non-crystalline Al$_{0.78}$Zr$_{0.11}$Nb$_{0.11}$O$_{1.36}$N$_{0.203}$
functional: ML-r²SCAN+rVV10
remark: a learned potential made the glass
formation energy per atom (E$_{form}$): -3.0 eV per atom

a-Fe$_{85}$Y$_{11}$Ta$_4$
functional: ML-DFT-r2SCAN
remark: a learned potential made the glass
formation energy per atom (E$_{form}$): 0.1 eV per atom

amorphous Zr-Zn-Ba-O (cation ratio Zr:Zn:Ba = 49:47:4)
functional: ML-r²SCAN+rVV10
remark: a learned potential made the glass
formation energy per atom (E$_{form}$): -2.9 eV per atom

amorphous Fe74Si10P11La5
functional: ML-DFT-r2SCAN
remark: a learned potential made the glass
formation energy per atom (E$_{form}$): -0.1 eV per atom

amorphous Ge55Ti45 at 2.468 g/cm³
functional: ML-r²SCAN+rVV10
remark: a learned potential made the glass
formation energy per atom (E$_{form}$): -0.2 eV per atom

non-crystalline Si$_{14}$Se$_{86}$
functional: ML-r²SCAN+rVV10
remark: a learned potential made the glass
formation energy per atom (E$_{form}$): -0.1 eV per atom

non-crystalline In$_{32}$Se$_{68}$
functional: ML-r²SCAN+rVV10
remark: a learned potential made the glass
formation energy per atom (E$_{form}$): -0.5 eV per atom

non-crystalline (TiO$_2$)$_{0.51}$(ZrO$_2$)$_{0.25}$(BaO)$_{0.24}$
functional: ML-r²SCAN+rVV10
remark: a learned potential made the glass
formation energy per atom (E$_{form}$): -3.5 eV per atom

non-crystalline (Al$_2$O$_3$)$_{0.549}$(ZrO$_2$)$_{0.361}$(La$_2$O$_3$)$_{0.09}$
functional: ML-r²SCAN+rVV10
remark: a learned potential made the glass
formation energy per atom (E$_{form}$): -3.4 eV per atom

amorphous B55Hf27Si18
functional: ML-DFT-r2SCAN
remark: a learned potential made the glass
formation energy per atom (E$_{form}$): -0.4 eV per atom

non-crystalline Ge$_{22}$Sb$_{18}$S$_{60}$
functional: ML-r²SCAN+rVV10
remark: a learned potential made the glass
formation energy per atom (E$_{form}$): -0.2 eV per atom

non-crystalline As$_{24}$Te$_{66}$Se$_{10}$
functional: ML-r²SCAN+rVV10
remark: a learned potential made the glass
formation energy per atom (E$_{form}$): 0.1 eV per atom

non-crystalline Si$_{0.71}$Ta$_{0.29}$O$_{0.985}$N$_{0.774}$
functional: ML-r²SCAN+rVV10
remark: a learned potential made the glass
formation energy per atom (E$_{form}$): -2.1 eV per atom

amorphous Si90Y7Al3 oxynitride with 50% N
functional: ML-r²SCAN+rVV10
remark: a learned potential made the glass
formation energy per atom (E$_{form}$): -2.0 eV per atom

non-crystalline Ge$_6$P$_4$Te$_{85}$S$_5$
functional: ML-r²SCAN+rVV10
remark: a learned potential made the glass
formation energy per atom (E$_{form}$): 0.1 eV per atom

non-crystalline Si$_{0.87}$Zr$_{0.13}$O$_{1.742}$N$_{0.172}$
functional: ML-r²SCAN+rVV10
remark: a learned potential made the glass
formation energy per atom (E$_{form}$): -2.8 eV per atom